| Formula | Symmetry | Method | Absorption cross section per particle volume (C$_{abs}$/V) for a small sphere immersed in water, 400 to 700 nm [μm²/μm³] |
|---|---|---|---|
| Zr2PdH2 | I4/mmm | ML-r2SCAN meta-GGA | 22.7 |
| Al$_{3}$CuMg$_{4}$ | P4/mmm | ML-r2SCAN meta-GGA | 6.95 |
| HfV4In | F-43m | ML-r2SCAN meta-GGA | 12.7 |
| Ga$_{2}$NiCa$_{2}$ | C2/m | ML-r2SCAN meta-GGA | 26.7 |
| ZnCoU | Pnma | ML-r2SCAN meta-GGA | 11.0 |
| IrNiBaGe$_{2}$ | I-4m2 | ML-r2SCAN meta-GGA | 21.1 |
| RhMn$_{4}$Nb | F-43m | ML-r2SCAN meta-GGA | 10.5 |
| Al$_{8}$AgCa$_{5}$ | R-3m | ML-r2SCAN meta-GGA | 17.2 |